Surrogate-model predictions

ML-r2SCAN predicts that Pd interstitial migration in HfO$_2$ (P2$_1$/c) (monoclinic, q = 0) has a migration barrier of 2.37 eV.

ML-estimated HSE06 predicts that the ($\mathrm{Ti_{Al}}$ + $\mathrm{Na_{i}}$) complex in rhombohedral LaAlO$_3$ has an association energy (Fermi level in the middle of the gap, positive = bound) of -0.06 eV.

ML-HSE06 gives F on P's site next to Mg on In's site in zinc-blende InP (F-43m) an association energy (neutral pair from neutral constituents, positive = bound) of 1.93 eV.

ML-predicted HSE06 gives the ($\mathrm{In_{Ge}}$ + $\mathrm{Cr_{i}}$) complex in Ge an association energy (neutral pair from neutral constituents, positive = bound) of 1.24 eV.